None of the values below was calculated or measured; each is a machine-learned estimate of what the named method would yield. Some random noise has been added.

Question: For the interface between Sn(100) and MoB2(10-14) (rhombohedral MoB2 structure) containing an amount of B equivalent to 0.80 ML (remark: not checked against measurements), what is the interfacial work of separation in ML-r2SCAN? Answer: 1.4 J/m².
Estimated impurity-modified work of separation for the La(111)-on-CrB-type VB(101) interface carrying 1.3e15 B atoms per square centimetre (remark: not checked against measurements) (ML-r2SCAN): about 3.4 J/m2.
Based on ML-r2SCAN, the work of separation (relaxed, with the impurity staying on whichever surface gives the lower energy) for the Cu(111)-on-Sc-ended ScB2(0001) (aluminium diboride structure) interface carrying O at a coverage of 1/4 ML (remark: not checked against measurements) is estimated at about 1.5 J/m².
System: the V(110)/V-ended cubic perovskite-type SrVO3(001) interface with B at a dose of 1.4e15 cm^-2 (remark: not checked against measurements); functional: ML-r2SCAN; impurity-modified work of separation: 1.8 J/m2.
Within the ML-r2SCAN approximation, the film-substrate work of separation (including relaxation, with the impurity remaining on the surface where it is more stable) for Cr(110) on Ta2C(0001) (anti-CdI2 structure) with a sheet density of 1.1e15 O atoms per cm² trapped beneath the film (remark: not checked against measurements) takes the value about 1.7 J/m2.
Within ML-r2SCAN, the interfacial work of separation for an interface holding a sheet density of 1.1e15 F atoms per cm² between Ag(111) and Ta-ended TaN(0001) (ε-TaN structure) (remark: not checked against measurements) comes to 0.20 J/m2.
For the film-substrate work of separation (including relaxation, with the impurity remaining on the surface where it is more stable) of Al(001)/C40-type TaSi2(11-21) with an amount of O equivalent to 0.13 ML between film and substrate (remark: this method has passed no lab check, and failed one on pairs that react), ML-r2SCAN+rVV10 yields about 2.16 J/m².
The ML-r2SCAN value of the film-substrate work of separation (including relaxation, with the impurity remaining on the surface where it is more stable) for the Ag(001)/Al-ended 211 MAX-type Ti2AlC(0001) interface with an amount of N equivalent to 0.91 ML (remark: not checked against measurements) is 2.0 J/m².
The value we adopt for the ML-r2SCAN+rVV10 relaxed adhesion energy (work per area to split the interface, minimized over which surface keeps the impurity) of baddeleyite-type HfO2(001) coated with Pt(111), with 12.3 atoms/nm² of B at the boundary (remark: this method failed a lab check: a work of adhesion's change between two substrates) is about 2.05 J/m².
